Calculated results with some random noise added

Crystal & Case & Method & Trap level Et − Ev (0/-) [eV] \\
\hline
m-hafnium dioxide & barium replacing hafnium paired with tungsten replacing hafnium & approximate hybrid DFT (HSE06) & 3.8 \\